Learned estimates of DFT results for known or invented materials (not simulated directly).

Cs$_2$Rb$_2$V$_2$Se$_7$(101) slab [C2/m, monoclinic]; ML-r²SCAN+rVV10; γ$_{surf}$: 0.24 J m⁻²